Surrogate-model predictions

[surrogate r2SCAN+rVV10] C2/m Ni3Sn4(100) on P-3m1 CaMg2Sb2(0001) (remark: this method failed a lab check: work of separation): work of separation = 1.65 J/m²
[surrogate r2SCAN+rVV10] R-3 Mo3Te4(01-12)/Fd-3m Ge(111) (remark: this method failed a lab check: work of separation): work of separation = 0.84 J/m²
[surrogate r2SCAN+rVV10] I4/mmm TiAl3(112)/C2/m Pt3Si(110): work of separation = 4 J/m²
[surrogate r2SCAN+rVV10] film of Ga(010) on rock salt-structured LiCl(110) (remark: this method failed a lab check: a work of adhesion's change between two substrates): work of separation = 0.29 J/m²